Values estimated by a neural network for real and hypothetical materials

[ML-PBEsol + SOC] intermetallic BiRe2 [P6_3/mmc]: ρ(300 K) = 74 μΩ-cm
[ML-r2SCAN] CuBiS (copper bismuth sulfide) [P2_13]: ρ(300 K) = 74 μΩ-cm
[ML-r2SCAN] Zr7Ge2Bi3O7 [R-3m]: ρ(300 K) = 61 μΩ-cm
[ML-PBEsol + SOC] Sc6NiSe2 [P-62m]: ρ(300 K) = 130 μΩ-cm
[ML-r2SCAN] Zr2Sc2B6C [P-3m1]: ρ(300 K) = 12.2 μΩ-cm
[ML-r2SCAN] intermetallic La4IrPt2 [C2/m]: ρ(300 K) = 52 μΩ-cm
[ML-PBEsol] intermetallic Mn2Fe3Li3 [Pmmm]: ρ(300 K) = 35.9 μΩ-cm
[ML-PBEsol + SOC] TiGe7MoS17 [P-3m1]: ρ(300 K) = 86 μΩ-cm
[ML-PBEsol] Nb5Ti4As4 (niobium titanium arsenide) [I4/m]: ρ(300 K) = 56 μΩ-cm
[ML-r2SCAN] La4CoPt [C2/c]: ρ(300 K) = 165 μΩ-cm
[ML-r2SCAN] Nb8C4Pd3 [C2/m]: ρ(300 K) = 68 μΩ-cm
[ML-r2SCAN] intermetallic Nb6ZnCu [P-1]: ρ(300 K) = 58 μΩ-cm